NaTaO3/K0.5Ag0.5NbO3 interface, pseudomorphic on Sr0.5Ca0.5HfO3(001) / an ML model of a dielectric-dependent hybrid + spin-orbit coupling (remark: this method failed a lab check) / valence-band offset (NaTaO3 minus K0.5Ag0.5NbO3) -0.42 eV
β-In0.25Ga1.75O3/β-Al1.25Ga0.75O3 interface, pseudomorphic on β-In0.25Ga1.75O3(−201) / an ML model of a dielectric-dependent hybrid + spin-orbit coupling (remark: this method failed a lab check) / valence-band offset (β-In0.25Ga1.75O3 minus β-Al1.25Ga0.75O3) 0.31 eV
Sr0.5Pb0.5TiO3/CaSnO3 interface, pseudomorphic on KTaO3(001) / an ML model of a dielectric-dependent hybrid + spin-orbit coupling (remark: this method failed a lab check) / valence-band offset (Sr0.5Pb0.5TiO3 minus CaSnO3) 1.80 eV
β-Al1.25In0.5Ga0.25O3/β-Al0.25In0.25Ga1.5O3 interface, pseudomorphic on β-Al0.25Ga1.75O3(010) / an ML model of a dielectric-dependent hybrid + spin-orbit coupling (remark: this method failed a lab check) / valence-band offset (β-Al1.25In0.5Ga0.25O3 minus β-Al0.25In0.25Ga1.5O3) -0.15 eV
La0.5Bi0.5ScO3/Ba0.5Pb0.5Zr0.25Ge0.75O3 interface, pseudomorphic on NdScO3(001) / an ML model of a dielectric-dependent hybrid + spin-orbit coupling (remark: this method failed a lab check) / valence-band offset (La0.5Bi0.5ScO3 minus Ba0.5Pb0.5Zr0.25Ge0.75O3) 0.52 eV
BaSnO3/CaTiO3 interface, pseudomorphic on PbHf0.5Ge0.5O3(001) / an ML model of a dielectric-dependent hybrid + spin-orbit coupling (remark: this method failed a lab check) / valence-band offset (BaSnO3 minus CaTiO3) -0.75 eV
β-Al1.25Ga0.75O3/β-Al1.25In0.25Ga0.5O3 on β-Sc2O3(−201) / an ML model of a dielectric-dependent hybrid + spin-orbit coupling (remark: this method failed a lab check) / valence-band offset (β-Al1.25Ga0.75O3 minus β-Al1.25In0.25Ga0.5O3) -0.12 eV
LaIn0.5Y0.5O3/CaHf0.5Ti0.5O3 interface, pseudomorphic on BaSnO3(001) / an ML model of a dielectric-dependent hybrid + spin-orbit coupling (remark: this method failed a lab check) / valence-band offset (LaIn0.5Y0.5O3 minus CaHf0.5Ti0.5O3) 0.11 eV
LaScO3/CaZr0.75Hf0.25O3 interface, pseudomorphic on LaAl0.25Sc0.75O3(001) / an ML model of a dielectric-dependent hybrid + spin-orbit coupling (remark: this method failed a lab check) / valence-band offset (LaScO3 minus CaZr0.75Hf0.25O3) 0.52 eV
K0.5Na0.5NbO3/Ba0.5Sr0.5ZrO3 interface, pseudomorphic on Sr0.5Pb0.5ZrO3(001) / an ML model of a dielectric-dependent hybrid + spin-orbit coupling (remark: this method failed a lab check) / valence-band offset (K0.5Na0.5NbO3 minus Ba0.5Sr0.5ZrO3) 0.72 eV
SrZrO3/KNbO3 interface, pseudomorphic on KTaO3(001) / an ML model of a dielectric-dependent hybrid + spin-orbit coupling (remark: this method failed a lab check) / valence-band offset (SrZrO3 minus KNbO3) -0.45 eV
β-Al0.25In0.25Ga1.5O3/β-Al1.5Ga0.5O3 interface, pseudomorphic on β-In0.25Ga1.75O3(010) / an ML model of a dielectric-dependent hybrid + spin-orbit coupling (remark: this method failed a lab check) / valence-band offset (β-Al0.25In0.25Ga1.5O3 minus β-Al1.5Ga0.5O3) 0.14 eV
β-In0.25Ga1.75O3/β-AlIn0.25Ga0.75O3 interface, pseudomorphic on β-Al0.25In0.5Ga1.25O3(010) / an ML model of a dielectric-dependent hybrid + spin-orbit coupling (remark: this method failed a lab check) / valence-band offset (β-In0.25Ga1.75O3 minus β-AlIn0.25Ga0.75O3) 0.04 eV
β-Ga2O3/β-AlGaO3 interface, pseudomorphic on β-In0.25Ga1.75O3(010) / an ML model of a dielectric-dependent hybrid + spin-orbit coupling (remark: this method failed a lab check) / valence-band offset (β-Ga2O3 minus β-AlGaO3) 0.02 eV
NaTaO3/NaSbO3 interface, pseudomorphic on Ba0.5Pb0.5TiO3(001) / an ML model of a dielectric-dependent hybrid + spin-orbit coupling (remark: this method failed a lab check) / valence-band offset (NaTaO3 minus NaSbO3) 0.40 eV
Ca0.5Pb0.5Zr0.25Ti0.75O3/SrHfO3 interface, pseudomorphic on NdScO3(001) / an ML model of a dielectric-dependent hybrid + spin-orbit coupling (remark: this method failed a lab check) / valence-band offset (Ca0.5Pb0.5Zr0.25Ti0.75O3 minus SrHfO3) 1.70 eV